## Sr12Mg2ZrAs8Te4 (P2), (100) surface
ML-RPBE results
RPBE ΔE_ads(*C): 4.1 eV

## MoSSe monolayer (S side down) on a zirconium silicon selenide electrode
ML-r2SCAN+rVV10 with HSE06 band edges results
remark: this method failed a lab check
Schottky barrier to the conduction band: 0.6 eV

## hexagonal Ti6RhP2 (P-62m)
ML-DFT-r2SCAN results
estimated Eg: 0.0 eV

## Mn8V4CdHgO20 (P-1)
ML-r2SCAN+U results
average linear thermal expansivity at room temperature: 8 ppm/°C

## CsSr(N3)3 (C2/c), (001) surface, from the bulk band edges
ML-DFT-r2SCAN results
valence band maximum below the vacuum level: 5.7 eV

## monoclinic KOsS4 (C2/c), neutral potassium vacancy, K-rich conditions
ML-r2SCAN+rVV10 results
defect formation enthalpy ΔHf: 3.6 eV

## a-Hf0.74B0.15Ta0.11OxNy (N/(N+O) = 0.5)
ML-r2SCAN with HSE06's shift results
remark: a learned potential made the glass; this method failed a lab check
estimated Tauc gap: 3.3 eV

## monoclinic BeCdZn2P4 (P21), gadolinium on the cadmium site, at the allowed chemical potentials that minimize its formation energy
ML-r2SCAN with HSE06 band edges results
remark: further charges may be stable
ΔHf (EF = E_VBM + Eg/2): 1.6 eV